# Predictions of a model fitted to DFT (not calculations)

a-Sc54N46 (3.016 g/cc) by ML-r2SCAN (remark: a learned potential made the glass) -> ε_s 16
a-P2O5-SnO2-MgO (molar ratio 37.9:57.9:4.1) by ML-r2SCAN (remark: a learned potential made the glass) -> ε_s 8
a-Sb66Ge25Se9 by ML-r2SCAN (remark: a learned potential made the glass) -> ε_s 36
amorphous Pb73Ir27 oxide by ML-r2SCAN (remark: a learned potential made the glass) -> ε_s 20
a-Hf0.68Al0.2Zr0.12O1.2N0.47 by ML-r2SCAN (remark: a learned potential made the glass) -> ε_s 21
a-Ta2O5-SrO-HfO2-SiO2 (molar ratio 29.9:45.5:16.9:7.8) by ML-r2SCAN (remark: a learned potential made the glass) -> ε_s 15
a-As47Te36Se17 by ML-r2SCAN (remark: a learned potential made the glass) -> ε_s 20
a-Te52Se25Ge23 by ML-r2SCAN (remark: a learned potential made the glass) -> ε_s 18
amorphous In54Fe25W14Zn7 oxide by ML-r2SCAN (remark: a learned potential made the glass) -> ε_s 17
amorphous B53C16N19H12 at 2.468 g/cm³ by ML-r2SCAN (remark: a learned potential made the glass) -> ε_s 10
a-Ge47Ag39Te14 by ML-r2SCAN (remark: a learned potential made the glass) -> ε_s 27
a-Si0.65Al0.25La0.1O0.68N0.76 by ML-r2SCAN (remark: a learned potential made the glass) -> ε_s 10
a-B2O3-SiO2-HfO2 (molar ratio 40.8:46.5:12.7) by ML-r2SCAN (remark: a learned potential made the glass) -> ε_s 4.3
a-TeO2-Ta2O5 (molar ratio 94.7:5.3) by ML-r2SCAN (remark: a learned potential made the glass) -> ε_s 24
a-Se35Ge30Te21As14 by ML-r2SCAN (remark: a learned potential made the glass) -> ε_s 15
a-In2O3-WO3-GeO2 (molar ratio 48.1:28.1:23.7) by ML-r2SCAN (remark: a learned potential made the glass) -> ε_s 15
a-La74C17H9 (2.377 g/cc) by ML-r2SCAN (remark: a learned potential made the glass) -> ε_s 18
a-Ga2O3-CaO-Nb2O5 (molar ratio 61.5:29.1:9.4) by ML-r2SCAN (remark: a learned potential made the glass) -> ε_s 13
amorphous Sb21Sn15As19Se45 by ML-r2SCAN (remark: a learned potential made the glass) -> ε_s 30
a-Al0.51Mg0.49O0.72N0.36 by ML-r2SCAN (remark: a learned potential made the glass) -> ε_s 10
a-H26N25Si49 (2.172 g/cc) by ML-r2SCAN (remark: a learned potential made the glass) -> ε_s 9
a-S39Ge31Te30 by ML-r2SCAN (remark: a learned potential made the glass) -> ε_s 13
amorphous Sn44Ga35Zn21 oxide by ML-r2SCAN (remark: a learned potential made the glass) -> ε_s 14
a-Nb2O5-ZrO2-La2O3-SiO2 (molar ratio 47.3:38.8:7.8:6.2) by ML-r2SCAN (remark: a learned potential made the glass) -> ε_s 22
a-Ge58Te26As9Si7 by ML-r2SCAN (remark: a learned potential made the glass) -> ε_s 24
amorphous Zr55Hf31La7Fe7 oxide by ML-r2SCAN (remark: a learned potential made the glass) -> ε_s 22
amorphous Se43Ca34Al23 oxynitride with 45% N by ML-r2SCAN (remark: a learned potential made the glass) -> ε_s 12
amorphous Sr38Ti34Si28 oxide by ML-r2SCAN (remark: a learned potential made the glass) -> ε_s 13
a-HfO2-Ta2O5-ZrO2-Al2O3 (molar ratio 70.7:18.9:7.3:3) by ML-r2SCAN (remark: a learned potential made the glass) -> ε_s 19
a-SiO2-B2O3-MgO (molar ratio 76.8:13:10.2) by ML-r2SCAN (remark: a learned potential made the glass) -> ε_s 4.1
amorphous Si51B28Al21 oxynitride with 12% N by ML-r2SCAN (remark: a learned potential made the glass) -> ε_s 4.7
a-SiO2-Al2O3-Na2O-B2O3 (molar ratio 67.5:14.6:11.9:6) by ML-r2SCAN (remark: a learned potential made the glass) -> ε_s 5.1